Ga5La2Zn5 [Pmmm, orthorhombic] by ML-r²SCAN → predicted band gap 0.00 eV
CuO7SrTa2 [P21/c, monoclinic], neutral point defect Vac(Sr), Sr-rich by ML-r²SCAN → defect formation energy 9.48 eV
AsCaHgK2Sb [Pmc21, orthorhombic] by ML-HSE → predicted band gap 0.55 eV
Gd32N31P [Pm-3m, cubic] by ML-r²SCAN → energy of formation -1.72 eV per atom
CaHf2F11 [Ibam] by ML-r²SCAN → predicted band gap 0.00 eV
KNbO3/SrGe0.25Zr0.75O3 grown on CaZrO3(001) by an ML model of a dielectric-dependent hybrid+SOC (remark: this method failed a lab check) → hole barrier from the first layer into the second 0.48 eV
Hf0.43Zr0.22Al0.19Si0.16O1.9 glass by ML-r2SCAN with HSE06's shift (remark: a learned potential made the glass; this method failed a lab check) → predicted Tauc gap 5.50 eV
AgCuMgSc(210) [F-43m, cubic] by ML-r²SCAN → work function 3.61 eV
AlFKO4P [P213, cubic] by ML-HSEsol → predicted band gap 7.48 eV
F6LiYZn [P-31c, trigonal] by ML-r²SCAN → mean electron mass 0.63 electron masses
norsethite BaC2MgO6 [R-3c, rhombohedral], point defect H(i), in the growth that favours it most by ML-r2SCAN with HSE06 band edges (remark: further charges may be stable) → formation energy with Fermi level in mid gap 1.84 eV
Ta2Se/ML GaS by ML-r2SCAN+rVV10 with HSE06 band edges (remark: this method failed a lab check) → electron barrier 0.37 eV
Ba24CaHf5O36(2-10) [P-1, triclinic] by ML-r²SCAN → ionization potential 3.23 eV
As4Ca4FrY [P2/m, monoclinic] by ML-r²SCAN → energy of formation -1.27 eV per atom
Al3ClO4 [Cmcm, orthorhombic], at 300 K by ML-r²SCAN → isotopically pure lattice thermal conductivity 13.1 W/(m K)
Ba3GaO13Rb2Ta3 [Cmcm, orthorhombic] by ML-r2SCAN+rVV10 → mean electron mass 0.63 electron masses